These calculated values have been blurred a little, so none is exact

| crystal | symmetry | system | theory | remark | result |
|---|---|---|---|---|---|
| TiO2 | P42/mnm | Ta substituting Ti and migrating via a Ti vacancy in the -3 charge state, rutile | approximate r2SCAN | - | migration energy (along [0 0 1]) 1.95 eV |
| GeO2 | - | B in interstitial configuration in charge state +3, α-quartz | approximate r2SCAN | r2SCAN's barrier changed by +0.32 eV from the smaller supercell to the larger, so it may not be converged in the cell's size | migration energy (along [0 0 1]) 0.33 eV |
| Al2O3 | R-3c | germanium migration by the interstitial mechanism, corundum, charge +4 | approximate r2SCAN | - | migration barrier (in all three dimensions) 3.5 eV |
| Ru | P63/mmc | Mo migration by the vacancy mechanism, hcp, on Ru's site, paired with a vacancy of Ru | approximate r2SCAN | - | migration enthalpy (in all three dimensions) 1.48 eV |
| Y3Al5O12 | Ia-3d | migration of interstitial Be, garnet, charge +2 | approximate HSE06 | - | migration barrier (in all three dimensions) 0.81 eV |
| Y2O3 | - | +2 state of interstitially diffusing W, bixbyite, unpaired electrons: 2 | approximate HSE06 | - | migration barrier (in all three dimensions) 2.38 eV |
| GaN | - | Ge_int carrying total charge +4, wurtzite | approximate r2SCAN | In r2SCAN a form with the displaced host atom further from the guest, or the host further rearranged, lies up to 0.5 eV below the lowest compact form | migration barrier (within the (0 0 1) plane) 1.74 eV |
| cubic BN | - | vacancy-assisted F on N sites (with V_N) in the +3 charge state | approximate r2SCAN | The guest and the vacancy have formal charges of one sign, so they may repel, and be kept together only by the definition | migration energy (in all three dimensions) 5.61 eV |
| CaF2 | Fm-3m | P on interstitial sites, q = -1, fluorite-type | approximate r2SCAN | - | rate-limiting migration barrier (within the (1 1 1) plane) 0.38 eV |
| HfSiO4 | I41/amd | O-site N with an adjacent O vacancy carrying total charge +1, zircon-type | approximate r2SCAN | In r2SCAN a form with the empty site further from the guest, or the host further rearranged, lies up to 0.4 eV below the lowest compact form | kinetic barrier to long-range diffusion (along [1 0 0]) 2.04 eV |
| Sc2O3 | Ia-3 | diffusing As interstitials [-1], bixbyite | approximate r2SCAN | - | diffusion barrier (in all three dimensions) 1.34 eV |
| rock-salt ZrN | - | S_N–V_N complex | approximate r2SCAN | - | migration barrier (in all three dimensions) 4.14 eV |
| Au | - | Cu_Au-V_Au pair, fcc | approximate r2SCAN | - | migration barrier (in all three dimensions) 0.38 eV |
| bixbyite In2O3 | - | vacancy-assisted Sc on In sites (with V_In), q = -3 | approximate HSE06 | - | activation energy for migration (in all three dimensions) 2.28 eV |
| CdTe | F-43m | Zr migration by the interstitial mechanism, zinc-blende, charge +4 | approximate r2SCAN | - | rate-limiting migration barrier (in all three dimensions) 1.8 eV |
| TiC | Fm-3m | Si hopping via vacancies, rock-salt, on Ti's site, paired with a vacancy of Ti | approximate r2SCAN | The C atoms round a vacancy of Ti can bond to each other in many ways, of which a search meets only some | rate-limiting migration barrier (in all three dimensions) 5.99 eV |